Surrogate-model predictions

{"formula": "KMgH3(100) grown on BaO2(001)", "xc": "ML-r2SCAN+rVV10", "work of separation [J m-2]": 0.35}
{"formula": "Pnma Ni3B(011) on Pm-3n Nb3Pt(100)", "xc": "ML-r2SCAN+rVV10", "work of separation [J m-2]": 4.99}
{"formula": "LiTl(111) grown on YZn(110)", "xc": "ML-r2SCAN+rVV10", "work of separation [J m-2]": 1.64}
{"formula": "ZrTe2(0001) grown on CuInSe2(101)", "xc": "ML-r2SCAN+rVV10", "remark": "this method failed a lab check: work of separation", "work of separation [J m-2]": 0.25}
{"formula": "t-ZrO2(001) grown on monoclinic HfZrO4(001) [ferroelectric hafnia (100)]", "xc": "ML-r2SCAN+rVV10", "work of separation [J m-2]": 3.43}
{"formula": "Co2MnSi(111) grown on PdCoO2(01-12)", "xc": "ML-r2SCAN+rVV10", "work of separation [J m-2]": 2.98}
{"formula": "HoTl(100) grown on ZrC(100)", "xc": "ML-r2SCAN+rVV10", "work of separation [J m-2]": 2.55}
{"formula": "TiTc(100) grown on RbLaO2(0001)", "xc": "ML-r2SCAN+rVV10", "remark": "this method failed a lab check: work of separation", "work of separation [J m-2]": 0.46}
{"formula": "ZnF2(101) grown on MgH2(110)", "xc": "ML-r2SCAN+rVV10", "work of separation [J m-2]": 1.49}
{"formula": "SrS(100) grown on Hf2N2S(0001)", "xc": "ML-r2SCAN+rVV10", "work of separation [J m-2]": 0.68}
{"formula": "ZnGa2S4(100) grown on AlN(10-10)", "xc": "ML-r2SCAN+rVV10", "work of separation [J m-2]": 0.5}
{"formula": "CuAl(001) grown on Fe(110)", "xc": "ML-r2SCAN+rVV10", "work of separation [J m-2]": 3.58}
{"formula": "Sr2TiO4(001) grown on Y3TaO7(010)", "xc": "ML-r2SCAN+rVV10", "work of separation [J m-2]": 0.9}
{"formula": "CuSe2(010) grown on Ni2B(110)", "xc": "ML-r2SCAN+rVV10", "work of separation [J m-2]": 2.43}
{"formula": "TaNi2(110) grown on SrPd2(100)", "xc": "ML-r2SCAN+rVV10", "work of separation [J m-2]": 2.95}
{"formula": "ScAl3(100) grown on CdSiAs2(110)", "xc": "ML-r2SCAN+rVV10", "remark": "this method failed a lab check: work of separation", "work of separation [J m-2]": 1.47}
{"formula": "Ru7B3(10-10) grown on GaO2H(100)", "xc": "ML-r2SCAN+rVV10", "remark": "this method failed a lab check: work of separation", "work of separation [J m-2]": 1.27}
{"formula": "P6/mmm YB2(11-20) on P-3m1 BaMg2Sb2(10-11)", "xc": "ML-r2SCAN+rVV10", "remark": "this method failed a lab check: work of separation", "work of separation [J m-2]": 1.39}
{"formula": "P42/mnm CrO2(101) on Pnma PbCl2(001)", "xc": "ML-r2SCAN+rVV10", "remark": "this method failed a lab check: work of separation", "work of separation [J m-2]": 0.64}
{"formula": "HfB12(100) grown on ZrSiSe(001)", "xc": "ML-r2SCAN+rVV10", "work of separation [J m-2]": 0.97}
{"formula": "AgYTe2(001) grown on orthorhombic BiVO4(010)", "xc": "ML-r2SCAN+rVV10", "work of separation [J m-2]": 0.76}
{"formula": "P63/mmc Zr(10-11) on Cmcm ZrSi(001)", "xc": "ML-r2SCAN+rVV10", "work of separation [J m-2]": 3.28}
{"formula": "CaPtO3(110) grown on Ba2ZrO4(001)", "xc": "ML-r2SCAN+rVV10", "work of separation [J m-2]": 1.08}
{"formula": "film of CuZn(110) on Zr-terminated SrZrO3(010)", "xc": "ML-r2SCAN+rVV10", "remark": "this method failed a lab check: a work of adhesion's change between two substrates", "work of separation [J m-2]": 1.04}